| crystal | space group | theory | direct absorption at 589 nm [per μm] |
|---|---|---|---|
| O21H15NS2 | P-1, #2 | ML-r²SCAN+rVV10 shifted to the HSE06 gap | 0 |
| Ba12S6IN3Cl2 | P-1, #2 | ML-r²SCAN shifted to the HSE06 gap | 0 |
| TlLiMg2S4 | C2/c, #15 | ML-r²SCAN shifted to the HSE06 gap | 0 |
| AlBiCu2O2Se2 | P4mm, #99 | ML-r²SCAN shifted to the HSE06 gap+SOC | 21 |
| CsAgI6 | P-1, #2 | ML-r²SCAN+rVV10 shifted to the HSE06 gap | 5 |
| Rb2NaAlSb2 | Ibam, #72 | ML-r²SCAN+rVV10 shifted to the HSE06 gap | 2 |
| LiAcP4O12 | P21, #4 | ML-r²SCAN shifted to the HSE06 gap | 0 |
| K4Sr3AlH7Pb9 | P2/c | ML-r²SCAN shifted to the HSE06 gap | 47 |
| Na8Mg3Cd3O10 | P1 | ML-r²SCAN shifted to the HSE06 gap | 0 |
| LaNbO4 | Pbcm | ML-r²SCAN shifted to the HSE06 gap+SOC | 0 |
| K3PaTe8 | I-42m, #121 | ML-r²SCAN+rVV10 shifted to the HSE06 gap | 18 |
| Ba2GaWO6 | R-3m, #166 | ML-r²SCAN+U shifted to the HSE06 gap | 1 |
| KCaCu4SiF13 | P21, #4 | ML-r²SCAN shifted to the HSE06 gap | 4 |
| FrCs3Ce2Np6Br32 | C2/c, #15 | ML-r²SCAN+U+rVV10 shifted to the HSE06 gap | 0 |
| Ca2Zn2B6O13 | P-3m1, #164 | ML-r²SCAN shifted to the HSE06 gap | 0 |
| Th3WN6 | Cmc21 | ML-r²SCAN shifted to the HSE06 gap | 0 |